Machine-learning estimates, not calculations

formula & symmetry & case & functional & binding energy (attraction positive) for Lu_Hf(-1) + Be_i(-2) → Lu_Hf–Be_i(-3) [eV] \\
\hline
polar orthorhombic HfO2 & Pca21 & Be_i interstitial beside lutetium replacing a hafnium atom & ML-HSE06 & 0.02 \\